| crystal | space group | functional | predicted derivative of the smallest direct gap with respect to ln V [eV] |
|---|---|---|---|
| Bi₂HgO₄ | C2/m | ML-DFT-r2SCAN | 1.66 |